BiAsSe3 (P21/c), (010) surface, from the bulk band edges | ML-r2SCAN+rVV10 | VBM depth below vacuum: 5.48 eV
AgSbS(011) (Pnma, No. 62), from the bulk band edges | ML-r²SCAN | VBM depth below vacuum: 4.75 eV
Sr₁₅B₁₄O₃₂F₈(011) (Pmna, No. 53), from the bulk band edges | ML-r²SCAN | VBM depth below vacuum: 5.65 eV
Ti(CO3)2 (P21/c), (001) surface, from the bulk band edges | ML-r²SCAN | VBM depth below vacuum: 8.57 eV
LaYAg₂S₄(11̄1) (P1̄, No. 2), from the bulk band edges | ML-HSE06 | VBM depth below vacuum: 5.67 eV
C₇H₃HgN₂O₆(101̄0) (P3̄m1, No. 164), from the bulk band edges | ML-HSE06 | VBM depth below vacuum: 7.75 eV
WO(SO₄)₂(100) (P2₁/c, No. 14), from the bulk band edges | ML-r2SCAN+rVV10 | VBM depth below vacuum: 9.48 eV
Sr₂Zn₅Si₃B₆O₂₂(001) (P1̄, No. 2), from the bulk band edges | ML-r²SCAN | VBM depth below vacuum: 6.94 eV